| crystal | symmetry | theory | formation energy [eV per atom] |
|---|---|---|---|
| VW3(PO4)6 | P-4 | ML-r2SCAN+U | -2.38 |
| Cu3Ir3S8 | R-3m | ML-r²SCAN | -0.43 |
| Ru4Al3Ge | Pmmm | ML-r²SCAN | -0.61 |
| Cd3Y2Se6 | R3 | ML-r²SCAN | -1.34 |
| Li4FeH6 | R-3c | ML-r²SCAN | -0.37 |
| Na3Cu2SbO6 | C2/m | ML-r²SCAN | -1.48 |
| Ba3Ca3Ag4 | Amm2 | ML-r²SCAN | -0.19 |
| Cr2Co5Mo3As10 | C2/m | ML-r²SCAN | -0.24 |
| Na3V(SO4)3 | P-1 | ML-r2SCAN+U | -1.99 |
| InNb3S6 | P6_3/mcm | ML-r²SCAN | -1.19 |
| BaRuFeSi | P4/nmm | ML-r²SCAN | -0.33 |
| MgPd9Sb2 | P4/mmm | ML-r²SCAN | -0.44 |